Estimates for ideal, clean interfaces

{"compound": "Pbam Ru5Si3(010)/I-42d copper gallium sulfide (101)", "method": "ML-r²SCAN+rVV10", "remark": "this method failed a lab check: work of separation", "work of separation W_sep [J/m^2]": 2}
{"compound": "P-43m copper niobium sulfide (100)/F-43m zinc sulfide (100)", "method": "ML-r²SCAN+rVV10", "work of separation W_sep [J/m^2]": 0.9}
{"compound": "F-43m beryllium sulfide (110)/F-43m cadmium sulfide (110)", "method": "ML-r²SCAN+rVV10", "work of separation W_sep [J/m^2]": 0.3}
{"compound": "F-43m zinc telluride (110)/Fm-3m lithium fluoride (100)", "method": "ML-r²SCAN+rVV10", "work of separation W_sep [J/m^2]": 0.2}
{"compound": "Im-3m tungsten(100)/Pm-3m TbMg(100)", "method": "ML-r²SCAN+rVV10", "work of separation W_sep [J/m^2]": 3.5}
{"compound": "vanadium(110)/osmium dioxide (110) interface", "method": "ML-r²SCAN+rVV10", "remark": "this method has passed no lab check, and failed one on pairs that react", "work of separation W_sep [J/m^2]": 5.2}
{"compound": "P4/mbm Nb3Si2(100)/Im-3m molybdenum(100)", "method": "ML-r²SCAN+rVV10", "work of separation W_sep [J/m^2]": 5}
{"compound": "P4/mbm Hf3Si2(100)/I-43d yttrium sesquicarbide (110)", "method": "ML-r²SCAN+rVV10", "work of separation W_sep [J/m^2]": 3.5}
{"compound": "Fm-3m HfB12(100) on P63/mmc Ta2GaC(0001)", "method": "ML-r²SCAN+rVV10", "work of separation W_sep [J/m^2]": 5.1}
{"compound": "R-3m RbSmSe2(10-14) on R-3m RbSmO2(10-14)", "method": "ML-r²SCAN+rVV10", "work of separation W_sep [J/m^2]": 0.6}
{"compound": "I4/mmm Pa(101) on P6/mmm SrAg5(0001)", "method": "ML-r²SCAN+rVV10", "work of separation W_sep [J/m^2]": 2.6}
{"compound": "P6/mmm yttrium disilicide (11-20)/Cmcm YGe(010)", "method": "ML-r²SCAN+rVV10", "work of separation W_sep [J/m^2]": 1.6}
{"compound": "F-43m copper(I) chloride (110)/Pnnm calcium bromide (110)", "method": "ML-r²SCAN+rVV10", "work of separation W_sep [J/m^2]": 0.2}
{"compound": "Pnma dinickel silicide (001)/C2/c tin niobate (100)", "method": "ML-r²SCAN+rVV10", "remark": "this method failed a lab check: work of separation", "work of separation W_sep [J/m^2]": 1.2}
{"compound": "I-42d copper indium telluride (001)/Pa-3 MgSe2(100)", "method": "ML-r²SCAN+rVV10", "work of separation W_sep [J/m^2]": 0.4}
{"compound": "Pmn2_1 tungsten ditelluride (001)/Fm-3m thorium mononitride (111)", "method": "ML-r²SCAN+rVV10", "work of separation W_sep [J/m^2]": 1.9}
{"compound": "Fd-3m ZrMo2(100)/P6_3/mmc technetium(10-11)", "method": "ML-r²SCAN+rVV10", "work of separation W_sep [J/m^2]": 5.3}
{"compound": "Pnnm platinum digermanide (110)/Fm-3m sodium fluoride (100)", "method": "ML-r²SCAN+rVV10", "remark": "this method failed a lab check: work of separation", "work of separation W_sep [J/m^2]": 0.2}
{"compound": "Fm-3m Cu(100) on Fddd TiSi2(111)", "method": "ML-r²SCAN+rVV10", "work of separation W_sep [J/m^2]": 2.9}
{"compound": "P4/mmm TiAlN2(001) [rock salt (100)]/Im-3m lithium(110)", "method": "ML-r²SCAN+rVV10", "work of separation W_sep [J/m^2]": 1.5}
{"compound": "Fm-3m zirconia(110)/F-43m ScPtSb(110)", "method": "ML-r²SCAN+rVV10", "work of separation W_sep [J/m^2]": 1.7}
{"compound": "Fm-3m PtSn2(110)/P6_3/mmc Ru2B3(10-10)", "method": "ML-r²SCAN+rVV10", "work of separation W_sep [J/m^2]": 2.3}
{"compound": "P6/mmm BaAg5(10-10)/Pm-3m VTc(111)", "method": "ML-r²SCAN+rVV10", "work of separation W_sep [J/m^2]": 2.6}
{"compound": "I4/mcm cesium azide (100)/Cmcm silver copper sulfide (001)", "method": "ML-r²SCAN+rVV10", "work of separation W_sep [J/m^2]": 0.4}